Estimates, from a fitted model

Columns: ML-estimated band gap [eV]; ML-estimated enthalpy of formation [eV/atom]; ML-estimated linear expansion coefficient [10⁻⁶ K⁻¹]; ML-estimated bulk modulus [GPa]
Ga0.19In1.81Se3: 1.85, -0.65, 11, 34.0
orthorhombic SnEuAg2Te4 (space group Ama2, no. 40): 0.96, -0.61, 16, 32.2
Na6MgBr8: 6.25, -1.9, 43, 19.5
Sr1.96Ca0.04Si: 1.15, -0.42, 17, 32.1
orthorhombic AgGaEu2S4 (space group Pmn2_1, no. 31): 1.95, -1.6, 12, 52
Er2Cr3O13Sb: 1.69, -2.4, 9, 82
Ag3TaS4: 2.61, -0.54, 14, 24.2
Ga2Te2S2O13: 4.58, -1.6, 14, 40.2
Mg0.92Ba0.08O: 6.66, -3.1, 11, 144
Hg3Bi2(SBr4)2: 2.76, -0.63, 30, 20.3
SrAsS: 1.43, -1.5, 13, 43.4
Cu1.92O0.9N0.1782P0.0018: 2.35, -0.43, 4.2, 101
NdNiSe3: 0.48, -1.2, 14, 80
CsF6GaPd: 2.97, -2.5, 17, 42.7
ZnRb2Si3Se8: 3.03, -0.9, 20, 21.0
Eu0.4Ca0.6Se: 2.43, -2.3, 14, 50
Rb2BaSnS4: 3.30, -1.5, 23, 23.0
HgBr0.1Cl0.9: 3.22, -0.67, 60, 19.4
ordered In0.875Al0.125N: 1.38, -0.26, 4.6, 138
PtC2O2: 2.37, -0.54, 15, 28.0
Mn0.85OZn0.15: 3.52, -2.0, 12, 144
Mg1.5Mn4.5S5Se: 2.63, -1.2, 13, 64
BiNd2Se3I2Br: 1.43, -1.4, 18, 30.4
Sc0.75In0.25CuCa0.05O2: 3.39, -2.4, 5.8, 146
monoclinic W2AgBiO8 (space group C2/m, no. 12): 2.95, -1.8, 10, 91
Ag3K4Sb9S17: 1.89, -0.50, 23, 22.3
CrAgSiS4: 1.62, -0.72, 10, 60
K3ZnNF4O3: 4.39, -2.0, 32, 32.9
EuAsS3: 1.58, -1.2, 14, 40.5
Cs3As1.25In0.75Br9: 2.48, -1.3, 36, 13.4
K8.99Rb0.01Bi13S24: 1.33, -0.72, 21, 36.2
Cd3Na2Si2S8: 3.21, -1.0, 11, 35.2